Compound, Space group, Case, Method, Remark, Result
Sr₄Rh₂HfO₉, Pmmm, -, ML-DFT-r2SCAN, -, hole mass 2.7 m_e
non-crystalline Sn₁₉.₁Si₉.₂In₄.₄Ge₁.₄O₆₅.₉, -, -, ML-r²SCAN+rVV10, a learned potential made the glass, formation energy -2.0 eV/atom
silicon monotelluride (SiTe), I4mm, -, ML-DFT-r2SCAN, -, phonon-limited resistivity at 300 K 50 μΩ cm
AgZnAlTe₃, Cm, Al-on-Zn antisite (AlZn), ML-DFT-HSE06, further charges may be stable, transition level above valence band (+1/0) 1.5 eV
VSc₇I₁₂, R-3, -, ML-r²SCAN+rVV10, -, mean electron effective mass 3 m_e
C₁₃H₁₆O₂, P-1, -, "ML-r²SCAN, without spin-orbit coupling, over all directions", -, mean electron effective mass 7 m_e
Ce₂SeCl₂F₂ (02-21), R-3m, -, ML-r²SCAN+rVV10, -, ionization energy 4.7 eV
LaGaO3/PbTiO3 on NdGaO3(001), -, -, an ML model of a dielectric-dependent hybrid with spin–orbit coupling, this method failed a lab check, electron barrier from the first layer into the second -2.2 eV
Al₅As₂P₂Pd₃, Pm, -, ML-DFT-HSE06, -, estimated band gap 0.0 eV
BaRu₂H₆ (310), Fd-3m, -, ML-DFT-r2SCAN, -, adsorption energy of CO by r2SCAN -2.0 eV
Cs₁₀K₃Na₂Lu₅I₃₀, P-1, -, ML-r²SCAN+rVV10, -, hole mass 5 m_e
Zn8Fe4SbO4(PO4)7, P1, -, ML-DFT-r2SCAN, -, shear modulus 31 GPa
RuAl(110) on LiTaO₃(11−20), -, -, ML-r²SCAN+rVV10 with HSE06 band edges, -, electron barrier 1.5 eV
Ti6InN2, P42/mnm, "neutral N vacancy, N-rich", ML-DFT-r2SCAN, -, formation energy 4.6 eV
C2/c Pd5B2(201) on C2/m Lu2Si2O7(110), -, -, ML-r²SCAN+rVV10 with HSE06 band edges, this method failed a lab check, electron barrier 2.6 eV
In3NbS6, C2/m, -, ML-r²SCAN+rVV10, -, formation energy -0.8 eV/atom
triplite-type Cd₂(PO₄)F, -, -, ML-DFT-r2SCAN, -, mean electron effective mass 0.4 m_e
RaIn₄Se₇, C2/c, -, ML-r²SCAN+rVV10, -, mean lattice thermal conductivity with one isotope of each element at 300 K by the Boltzmann equation in r2SCAN 0.7 W/(m K)
LaInGeO₄, P3m1, -, ML-r²SCAN+rVV10, -, mean electron effective mass 0.8 m_e
monolayer BiOCl on ZrSiTe, -, -, ML-r²SCAN+rVV10, -, unrelaxed work of separation 0.2 J/m²
NbVO₅, P4/n, -, ML-DFT-r2SCAN, -, shear modulus 42 GPa
non-crystalline Ga₂₀.₉Bi₁₂.₁Ba₈.₈O₅₈.₂, -, -, ML-DFT-r2SCAN, a learned potential made the glass, static dielectric constant 14
MgMoN2, R-3m, (01-18) surface, an ML model of the study of adsorption in HSE06 (starting from r²SCAN's structures), -, adsorption energy of H by HSE06 -0.3 eV
La₃As₂Te (01-12), P-3m1, -, ML-r²SCAN+rVV10, -, surface energy 0.7 J/m2